Estimated by a model fitted to DFT

1. Fm3̄m NaCl(110) with a Cmcm Hf₃AlN(001) overlayer: ML-r2SCAN+rVV10 (remark: this method failed a lab check: work of separation) work of separation 0.7 J m⁻²
2. I4̄2m Cu₂CdSiTe₄(001) with a C2/m Ni₃Sn₄(001) overlayer: ML-r2SCAN+rVV10 (remark: this method failed a lab check: work of separation) work of separation 0.93 J m⁻²
3. Fm-3m Pd(111) on R-3 In6WO12(0001): ML-r2SCAN+rVV10 (remark: this method failed a lab check: work of separation) work of separation 1.26 J m⁻²
4. Fd3̄m Si(111) with a Pa3̄ PdSb₂(110) overlayer: ML-r2SCAN+rVV10 (remark: this method failed a lab check: work of separation) work of separation 2.11 J m⁻²
5. R3̄m CdCN₂(011̄2) with a Pnnm Zr₂Se(100) overlayer: ML-r2SCAN+rVV10 (remark: this method failed a lab check: work of separation) work of separation 1.01 J m⁻²
6. Ibam Ba₂ZnAs₂(010) with a Fd3̄m LiGa(100) overlayer: ML-r2SCAN+rVV10 (remark: this method failed a lab check: work of separation) work of separation 0.79 J m⁻²
7. P2₁2₁2₁ GeF₂(011) with a P3̄m1 AgScSe₂(101̄0) overlayer: ML-r2SCAN+rVV10 work of separation 0.39 J m⁻²
8. Ca(111) on SnO2(101) (rutile structure): ML-r2SCAN+rVV10 (remark: this method failed a lab check: a work of adhesion's change between two substrates) work of separation 4.07 J m⁻²
9. R3̄m RbLuS₂(0001) with a Fm3̄m Pd(111) overlayer: ML-r2SCAN+rVV10 (remark: this method failed a lab check: work of separation) work of separation 0.47 J m⁻²
10. Cu(001) on Mo-ended SrMoO3(001) (cubic perovskite structure): ML-r2SCAN+rVV10 (remark: this method has passed no lab check, and failed one on pairs that react) work of separation 1.7 J m⁻²
11. P3̄m1 AgScSe₂(101̄2) with a Pbcn W₂C(010) overlayer: ML-r2SCAN+rVV10 (remark: this method failed a lab check: work of separation) work of separation 2.27 J m⁻²
12. R3̄c InF₃(101̄4) with a Fd3̄m HfMo₂(110) overlayer: ML-r2SCAN+rVV10 (remark: this method failed a lab check: work of separation) work of separation 3.25 J m⁻²
13. Pm3̄m TbHg(100) with a Fd3̄m YIr₂(100) overlayer: ML-r2SCAN+rVV10 work of separation 4.11 J m⁻²
14. Pmc2₁ AlInN₂(010) [wurtzite (10-10)] with a Pmmn CuTe(001) overlayer: ML-r2SCAN+rVV10 (remark: this method failed a lab check: work of separation) work of separation 0.53 J m⁻²
15. Pm3̄m HoTl(100) with a Fd3̄m LaNi₂(100) overlayer: ML-r2SCAN+rVV10 work of separation 2.85 J m⁻²
16. Cmcm KCuO₂(010) with a Cmcm SnSe(010) overlayer: ML-r2SCAN+rVV10 work of separation 0.23 J m⁻²